Estimates, from a fitted model

# ML-estimated phononic thermal conductivity [W/(m K)]
As3 Eu3 In1 is 1.3
Al1 Pd1 Ru2 (Fm-3m, cubic) is 9
Ge1 S10 Sb4 Sm2 is 0.68
CuZnSe2 is 5.5
Al2 As6 Eu1 Ga2 Mg2 is 3.4
Sc0.73Ti0.27Al3 is 9
Cs1 In5 Se12 Zn4 is 1.8
Cu0.59Ag0.41InTe2 is 2.0